ML estimates (not simulated directly).

When a ReB$_2$ contact on BAs (110) is calculated with ML-r²SCAN, the interfacial energy is 2.83 J/m2.
We ran ML-r²SCAN on NiB on AlAs(110) and found that its interfacial energy is 1.01 J/m2.
We ran ML-r²SCAN on NiZn on ZnTe(110) and found that its interfacial energy is 1.04 J/m2.
We ran ML-r²SCAN on a ScPd contact on 3C-SiC (110) and found that its interfacial energy is 1.47 J/m2.
When a HfGe$_2$ contact on InGaP$_2$ (110) is calculated with ML-r²SCAN, the interfacial energy is 0.38 J/m2.
We ran ML-r²SCAN on a WNi$_4$ contact on Ga$_2$AsSb (001) and found that its interfacial energy is 0.65 J/m2.
When a FeSn contact on ZnO (000$\bar{1}$) is calculated with ML-r²SCAN, the interfacial energy is 1.17 J/m2.
We ran ML-r²SCAN on a NbCrN contact on InAs (110) and found that its interfacial energy is 0.47 J/m2.